film of AlSb (100) on Cu (111) by ML-r²SCAN+rVV10 (remark: this method failed a lab check) -> work per unit area to separate the interface into two free surfaces 2.0 J/m²
(001)-oriented AlRe2 surface in I4/mmm by ML-r²SCAN -> workfunction 4.0 eV
CrB-type VB (111) with a Pd (111) overlayer by ML-r²SCAN+rVV10 (remark: this method failed a lab check) -> reversible work per unit area to separate the interface into two free surfaces 4.5 J/m²
Na4BaAs2 in R-3m by ML-r²SCAN -> electron effective mass 0.18 m₀
calcium indate (CaIn2O4) in Pnma, barium incorporated on the calcium sublattice (BaCa) by ML-r²SCAN with HSE06 band edges (remark: further charges may be stable) -> transition level ε(+1/0) measured from the VBM 0.7 eV
Gd4Zr3O12 in R3 by ML-r²SCAN -> G 73 GPa
As6Co7GeHf4Ti in Pmmn by ML-r²SCAN -> predicted bandgap energy 0.0 eV
β-AlxIn1−xGaO3 (x = 0.5)/β-Ga2O3 heterostructure (substrate: β-Al1.5Ga0.5O3(001)) by an ML model of a dielectric-dependent hybrid+SOC (remark: this method failed a lab check) -> valence band offset (β-Al0.5In0.5GaO3 relative to β-Ga2O3) 0.3 eV
amorphous Bi–Sr–Ti–O (33.9 at.% Bi, 4 at.% Sr, 2.4 at.% Ti and 59.7 at.% O) by ML-r²SCAN+rVV10 (remark: a learned potential made the glass) -> E_form -1.6 eV/atom
BaZnOS (010) covered by Co2MnSi (111) by ML-r²SCAN+rVV10 with HSE06 band edges (remark: this method failed a lab check) -> electron injection barrier 0.6 eV
MgO3V2 in I4/mmm by ML-r²SCAN+U -> bulk modulus K 176 GPa
Ti6AgBi2 in P-62m by ML-r²SCAN -> predicted bandgap energy 0.0 eV
Cu2MgSSiTe3 in Cm, fluorine incorporated on the tellurium sublattice (FTe), in the growth that favours it most by ML-r²SCAN+rVV10 with HSE06 band edges (remark: further charges may be stable) -> defect formation energy E^f for a mid-gap Fermi level 2.3 eV
C13H8Br2INO in P-1 by ML-HSE -> predicted bandgap energy 3.4 eV
Bi4Pd3Sr2Zn in P-4m2 by ML-HSE -> predicted bandgap energy 0.0 eV
MgZn2S3 in Imm2 by ML-r²SCAN+rVV10 -> mean κ_lat at 300 K with no phonon–isotope scattering (r2SCAN phonon BTE) 19 W/(m K)